Rough figures, taken from calculations and perturbed at random

According to approximate HSE06, a complex of the B_C substitutional defect and one Ge atom in place of a host C atom at nearest-neighbour separation in diamond has a +1/0 ionization level above the VBM of 0.57 eV.
According to approximate HSE06, a nearest-neighbor pair of a missing silicon atom and an O_N substitution in sinoite (Si2N2O) (remark: O_N–v_Si can rearrange into a lower defect; v_Si can rearrange into a lower defect) has a charge-neutral pair binding energy of 4.88 eV.
At the approximate HSE06 level, Mg on Ga's site next to S on P's site in 3C-GaP shows a binding energy when E_F lies at the valence band's top of 1.03 eV.
At the approximate HSE06 level, a V_O vacancy in wurtzite BeO shows a transition level below conduction band (+1/0) of 5.67 eV.
At the approximate HSE06 level, a nearest-neighbor pair of Y at a Hf site and Y at a Hf site in m-HfO2 (remark: the host may rearrange around Y_Hf–Y_Hf(+1)) shows a +1/0 level relative to the VBM of 0.6 eV.
According to approximate hybrid DFT (HSE06), Ge on Si's site next to vanadium (V, which isn't a vacancy) on Si's site in 4H-SiC (space group P63mc) has an E_bind (positive = bound) for (Ge_{Si}–vanadium_{Si})^+ from Ge_{Si}^0 + vanadium_{Si}^+ of 0.07 eV.
According to approximate HSE06, the first-neighbour pair formed by a single H interstitial and the Si vacancy in β-Si3N4 (remark: the host may rearrange around v_Si–H_i(-1)) has a ε(-1/-3) above the valence band maximum of 2.57 eV.
At the approximate r2SCAN level, Al_i^+1 in bulk 2H-MoS2 shows a migration enthalpy (within the (0 0 1) plane) of 1.97 eV.
At the approximate HSE06 level, a Mg_Ga substitution beside copper in place of one gallium atom in zinc-blende GaAs shows a pair binding energy for a Fermi level at the conduction band's bottom of -0.95 eV.
At the approximate HSE06 level, Cl on O's site next to N on O's site in monoclinic ZrO2 (remark: Cl_O–N_O(+6) may not be converged; Cl_O–N_O(+5) may not be converged) shows a +6/+5 thermodynamic level (from VBM) of 0.57 eV.
At the approximate HSE06 level, the nearest-neighbour configuration of N on the O sublattice and a single Zn atom replacing Ga in beta-Ga2O3 (space group C2/m) shows a binding energy for E_F pinned at the conduction band's bottom of -0.94 eV.
At the approximate r2SCAN level, Ta interstitial, q = +2 in zinc-blende ZnTe (unpaired electrons: 3) (remark: The search reached its limit of time before it had tried every likely hop, so a lower path is likelier than usual; If the spin changes on the way, to 1 unpaired electrons, the barrier in r2SCAN could be as low as 1.74 eV) shows a diffusion barrier (in all three dimensions) of 1.71 eV.
According to approximate HSE06, the B_Ge-S_Ge complex in germanium has a charge-neutral pair binding energy of 0.99 eV.
According to approximate r2SCAN, P in interstitial configuration in the +5 charge state in rutile TiO2 (remark: In r2SCAN a form with the displaced host atom further from the guest, or the host further rearranged, lies up to 0.5 eV below the lowest compact form) has an activation energy for migration (along [0 0 1]) of 0.88 eV.
According to approximate HSE06, the interstitial Fe atom carrying total charge 0 in WS2 (bulk 2H, unpaired electrons: 2) has a rate-limiting migration barrier (within the (0 0 1) plane) of 0.75 eV.
At the approximate HSE06 level, F atom at an interstitial site, q = -1 in InGaZnO4 (space group P2/m) (ordered crystalline) shows an activation energy for migration (along [0 1 0]) of 1.01 eV.